# Machine-learning estimates (not simulated directly)

formula  space group  case  theory  remark  result
calcium hexafluorosilicate  Fm$\bar{3}$m  -  ML-HSE06  -  electronic dielectric constant 1.86
SrPb$_2$TeSe$_2$  I4$_1$/acd  -  ML-r2SCAN+rVV10  -  electron effective mass m* 0.218 m₀
orthorhombic YSi (010) on top of hexagonal MgB$_2$ (10$\bar{1}$1)  -  -  ML-r2SCAN+rVV10  this method failed a lab check  work of interfacial separation 1.80 J m⁻²
P63/mmc TaS2(0001) on I-42m Zr3GeO8(101)  -  -  ML-r2SCAN+rVV10 with HSE06 band edges  this method failed a lab check  n-type barrier height 4.45 eV
orthorhombic Sc$_2$Se$_3$ (001) with a cubic LaMg$_3$ (110) overlayer  -  -  ML-r2SCAN+rVV10 with HSE06 band edges  this method failed a lab check  n-type barrier height 0.10 eV
Fr$_7$YbFe$_7$H$_{23}$  P2  temperature: 300  ML-r2SCAN  -  isotopically pure average lattice thermal conductivity at room temperature (r2SCAN, BTE) 1.40 W m-1 K-1
BaPr2Lu2O7  P21  (001) surface  ML-r2SCAN  4f levels left out  VBM depth below vacuum 4.39 eV
MnFeGa2  Pmmm  (012) surface  ML-r2SCAN  -  work function φ 4.47 eV
orthorhombic Ba$_2$ZnBi$_2$ (110) with a cubic Cu (110) overlayer  -  -  ML-r2SCAN+rVV10 with HSE06 band edges  this method failed a lab check  n-type barrier height 0.09 eV
interface of Al$_{0.5}$Ga$_{0.5}$As with In$_{0.25}$Al$_{0.75}$As$_{0.375}$P$_{0.625}$, (110) orientation, at the in-plane lattice constant of InP  -  -  ML-HSE06+SOC  this method failed a lab check  VBM of Al$_{0.5}$Ga$_{0.5}$As relative to In$_{0.25}$Al$_{0.75}$As$_{0.375}$P$_{0.625}$ 0.34 eV
crystalline HfSc on amorphous Al2O3  -  -  ML-r2SCAN  a learned potential made the glass  rigid work of separation 4.49 J m⁻²
Hf$_4$Ga$_3$Au  P$\bar{6}$  -  ML-PBEsol  -  estimated energy band gap 0.00 eV